Estimated by a model fitted to DFT

ML-predicted r2SCAN+rVV10 predicts that RuAl2 (001) on a TlBiTe2 (0001) substrate has a work of separation of 0.86 J/m2. ML-predicted r2SCAN+rVV10 gives TiO (001) on a DyH2 (110) substrate a work of separation of 2.28 J/m2. ML-predicted r2SCAN+rVV10 gives Al (100) on a Ba3V2O8 (0001) substrate (remark: this method failed a lab check: work of separation) a work of separation of 0.31 J/m2. ML-predicted r2SCAN+rVV10 gives Li (100) on a CoSn2 (110) substrate a work of separation of 1.91 J/m2. ML-predicted r2SCAN+rVV10 predicts that Pnma NiSi(011) on Fm-3m CaF2(111) (remark: this method failed a lab check: work of separation) has a work of separation of 0.58 J/m2. ML-predicted r2SCAN+rVV10 predicts that hexagonal Co (0001) on a VN (100) substrate has a work of separation of 2.88 J/m2. ML-predicted r2SCAN+rVV10 gives Pd (110) on a RbSmS2 (10-11) substrate (remark: this method failed a lab check: work of separation) a work of separation of 1.51 J/m2. ML-predicted r2SCAN+rVV10 predicts that Ca3SiO (110) on a CdCl2 (0001) substrate has a work of separation of 0.6 J/m2. ML-predicted r2SCAN+rVV10 predicts that Ru5Si3 (110) on a CoAl (110) substrate has a work of separation of 4.65 J/m2. ML-predicted r2SCAN+rVV10 predicts that PdHg (110) on a Pr (0001) substrate has a work of separation of 2.44 J/m2. ML-predicted r2SCAN+rVV10 predicts that LaGa2 (0001) on a ZrN (100) substrate has a work of separation of 1.76 J/m2. ML-predicted r2SCAN+rVV10 gives BaSnO3 (110) on a SiO2 (100) [P41212] substrate a work of separation of 2.85 J/m2. ML-predicted r2SCAN+rVV10 gives I-42m V3S(100) on I41md TaP(103) a work of separation of 3.24 J/m2. ML-predicted r2SCAN+rVV10 gives PtS (101) on a RbDyO2 (10-11) substrate a work of separation of 0.86 J/m2. ML-predicted r2SCAN+rVV10 gives BaAg2 (011) on a Nb5Si3 (101) substrate a work of separation of 1.76 J/m2. ML-predicted r2SCAN+rVV10 gives FeNi3 (111) on an InGaSb2 (100) [zincblende (110)] substrate (remark: this method failed a lab check: work of separation) a work of separation of 2.22 J/m2.